Estimates for ideal, clean interfaces

Task: estimate the ML-r²SCAN+rVV10 result for a film of YGe3(001) on Ti2AlC(0001).
Answer: separation work 3.5 J m-2